# Properties predicted by machine learning for possibly hypothetical materials

crystal  space group  functional  static k value
monoclinic Ca(NO3)2·2H2O  P2_1/c  ML-r2SCAN and r2SCAN+rVV10  5.29
monoclinic Ga2Si2O7  C2/c  ML-hybrid DFT (HSE06)  7.3
tetragonal TaOF3 (tantalum oxytrifluoride)  I4/m  ML-DFT (r2SCAN)  11.1
tetragonal Rb2MgCl4  I4/mmm  ML-r2SCAN and r2SCAN+rVV10  6.22
orthorhombic Ca4OSe3  Pmn2_1  ML-DFT (r2SCAN)  10.0
triclinic Sr6In3Ga3P10  P-1  ML-DFT (r2SCAN)  17.7
Cs2Sn2O3  P-1  ML-DFT (r2SCAN)  9.0
triclinic Fe2GeO5  P-1  ML-PBEsol+U  16.2
GeCu2O4F2  P-1  ML-r2SCAN+U and HSE06  9.3
tetragonal LiRhF4  I4_1/a  ML-DFT (r2SCAN)  5.78
K2ZrAs2  Cmc21  ML-r2SCAN+rVV10  12.4
monoclinic AgAuO2  C2/c  ML-HSEsol  8.3
Sr2TiO4  I4/mmm  ML-DFT (r2SCAN)  65.4
tetragonal NiCoWO6  P4_2nm  ML-PBEsol+U  29.8
rhombohedral CsCa(NO2)3  R3  ML-DFT (r2SCAN)  5.60
orthorhombic SrMnCO5  Imm2  ML-r2SCAN and HSE06  10.7
rhombohedral KZn4Sb3O12  R3  ML-DFT (r2SCAN)  10.1
triclinic As4N7F5  P1  ML-r2SCAN+U and HSE06  4.82
orthorhombic Rb2NiO2  Pbcn  ML-DFT (r2SCAN)  7.6
rhombohedral Zn3GaB6PO12  R3m  ML-DFT (r2SCAN)  7.9
orthorhombic Y3GaO6  Cmc2_1  ML-PBE0  13.3
monoclinic Ca11Bi7PtN7O41  Cm  ML-DFT (r2SCAN)  16.2
triclinic Ca6Mg2V5O18  P-1  ML-r2SCAN+U, with HSE06's ε∞  41.5
MgInAlS4  I-4  ML-DFT (r2SCAN)  7.4
Ca2GaSbO6  P21/c  ML-DFT (r2SCAN)  15.7
cubic PrCS3  Im-3m  ML-DFT (r2SCAN)  15.6
triclinic RbCr2IrF10  P-1  ML-r2SCAN+U and HSE06  5.90
orthorhombic C2H6N4O4PK  Fdd2  ML-r2SCAN and r2SCAN+rVV10  4.97
SrGa2O4  Pmmn  ML-DFT (r2SCAN)  12.7
cubic Ra4YScTa2O12  Fm-3m  ML-DFT (r2SCAN)  41.0
monoclinic Zn3SeS2  Cc  ML-DFT (r2SCAN)  8.9
RbClTe4  I41/a  ML-hybrid DFT (HSE06)  18.0